Machine-learning estimates, not calculations

According to ML-predicted HSE, the H–Al complex (Hᵢ–Al_C) in 4H-carborundum in P6₃mc (remark: shallow levels aren't counted) has a (+/0) thermodynamic transition level above the valence band edge of 0.75 eV.
At the surrogate HSE level, the Y–C complex (YGa–CGa) in wurtzite gallium mononitride in P6₃mc shows a pair binding energy (C_Ga⁺ + Y_Ga⁰ → (C_Ga–Y_Ga)⁺, isolated defects minus complex) of 0.6 eV.
At the ML-estimated HSE level, Si on In's site next to Si on O's site in bixbyite In2O3 in Ia-3 (remark: shallow levels aren't counted) shows a (7+/5+) thermodynamic transition level above the valence band edge of 0.88 eV.
According to ML-estimated HSE, the Fe–F complex (Feᵢ–Fᵢ) in monoclinic zirconium(IV) oxide in P2₁/c (remark: shallow levels aren't counted) has a (2+/+) thermodynamic transition level above the valence band edge of 1.86 eV.
At the surrogate HSE level, B on In's site next to Se on P's site in zinc-blende InP in F-43m shows a pair binding energy (EF = Ev + Eg/2, isolated defects minus complex) of 0 eV.
According to ML-estimated HSE, the K–Cl complex (Kᵢ–Clᵢ) in corundum (aluminum(III) oxide) (remark: shallow levels aren't counted) has a (+/0) thermodynamic transition level above the valence band edge of 4.04 eV.
At the surrogate HSE level, the Na–Hf complex (NaSi–HfSi) in α-quartz silicon(IV) oxide in P3₂21 shows a pair binding energy (Hf_Si⁰ + Na_Si³⁻ → (Hf_Si–Na_Si)³⁻, isolated defects minus complex) of 0.24 eV.
At the surrogate HSE level, P on O's site next to interstitial Cu in β-Ga2O3 in C2/m shows a pair binding energy (P_O⁴⁺ + Cuᵢ²⁺ → (P_O–Cuᵢ)⁶⁺, isolated defects minus complex) of -1.24 eV.